Approximate values from a learned model for possibly hypothetical materials.

Calculations on Bi2Au [Pnma] with ML-DFT (r2SCAN) yield a plasma frequency of 4.92 eV.

Calculations on Hf3MoN6 [Ia-3] with ML-DFT (r2SCAN) yield a predicted band-gap energy of 0.86 eV.

With ML-DFT (r2SCAN), we obtain for monoclinic Ca₂InPO₆ [P2₁/c, no. 14] an average electron effective mass of 0.49 m_e.

Calculations on a SrₓPb₁₋ₓSnO₃ (x = 0.5)/PbTiO₃ heterostructure grown on SrTiO₃(001) with an ML model of a dielectric-dependent hybrid+SOC (remark: this method failed a lab check) yield a band offset CBM(PbTiO₃) − CBM(Sr₀.₅Pb₀.₅SnO₃) of -0.56 eV.

With ML-DFT (r2SCAN), we obtain for tetragonal Mg₆HgSeS₆ [I-4m2, no. 119] a clamped-ion permittivity ε∞ computed with the r2SCAN functional of 4.39.

Calculations on the (100) surface of BaTe3 [P-421m] (from the bulk band edges) with ML-hybrid DFT (HSE06) yield an E_vac − E_VBM of 5.69 eV.

Calculations on tetragonal NH₄Cl [P4/nmm, no. 129] with ML-hybrid DFT (HSE06) yield a predicted band-gap energy of 6.57 eV.

Calculations on tetragonal Ta₂MoPt [P4/mmm, no. 123] with ML-DFT (r2SCAN) yield a plasma frequency of 5.17 eV.